Rough figures, taken from calculations and perturbed at random.

The approximate DFT (r2SCAN) prediction for the relative energy when substituting for Si in the first Si atomic layer (main interface site = 0) of an interfacial Tl_Ge or Tl_Si defect in the Ge/Si(111) heterostructure (sheet concentration of 1.95×10¹⁴ atoms/cm²) is about 0.14 eV.
In the approximate DFT (r2SCAN) description of the B_C-Al_Si complex in beta-SiC, the minimum energy found with respect to the nearest pair for charge -2 and defect–defect distance 3.61 Å is -0.79 eV.
For the H_i-Mo_W complex in 2H-WSe2, the approximate hybrid DFT (HSE06) complex binding energy (> 0 is attractive) for neutral defects is about 0.2 eV.
Evaluating the maximum E_saddle among steps that move the dopant for In migration by the vacancy mechanism in GaP (F-43m, zinc-blende, on Ga's site, paired with a vacancy of Ga, charge -3) (remark: The r2SCAN search in 216 sites also met a path whose top is at only about 2.1 eV) with approximate DFT (r2SCAN) gives about 1.56 eV.
Based on approximate HSE06 + spin-orbit coupling, the electron barrier height shift for In for Ge in plane 5 (site 3, with 2 Ge and 2 Si as neighbours) at a contact of amorphous Ti0.50(Si,Ge)0.50 on Si0.5Ge0.5, sample 10 is estimated at about 0.73 eV.
In the approximate r²SCAN+rVV10 with HSE06 band edges description of the cubic InSb (110)/tetragonal Cu2HgGeS4 (110) interface, the CBM of the film relative to the substrate is about -0.97 eV.
